Formula & Symmetry & System & Method & Remark & Result \\
\hline
K2CaF4 & I4/mmm, tetragonal & - & ML-r2SCAN & - & bulk modulus K 42 GPa \\
crystalline Ag3Zr/alumina interface & - & - & ML-r2SCAN & a learned potential made the glass; this method failed a lab check & EWF 4.0 eV \\
Zn2Zr3O8 & P4332, cubic & - & ML-HSE06 & - & estimated E_gap 5.3 eV \\
amorphous Ir0.16Si0.26N0.41H0.17 (ρ = 2.541 g/cm³) & - & - & ML-r²SCAN+rVV10 & a learned potential made the glass & Young modulus 172 GPa \\
Hf6PdIn2 & P4/mmm, tetragonal & - & ML-r2SCAN & - & estimated E_gap 0.0 eV \\
FeGa2Al & P42nm, tetragonal & v(Fe) & ML-r²SCAN with HSE06 band edges & further charges may be stable & acceptor ionization energy (0/-1) 0.7 eV \\
Sr2Co2ScSe3 & C2/m, monoclinic & - & ML-r2SCAN & - & estimated E_gap 0.0 eV \\
MgBe8P6 & P2/c, monoclinic & - & ML-r2SCAN & - & optical dielectric constant 9 \\
amorphous Zr0.07Si0.66B0.27 & - & - & ML-r2SCAN & a learned potential made the glass & density (d) 4.2 g cm⁻³ \\
indium oxide bromide & Pmmn, orthorhombic & - & ML-r²SCAN+rVV10 & - & mh* 1.4 m0 \\
Cu with Te in solid solution (500 K) & - & - & ML-r2SCAN & - & free energy of grain boundary segregation -1.0 eV \\
Cs3AcTa2O8 & C2/m & - & ML-r2SCAN & - & optical dielectric constant 3.0 \\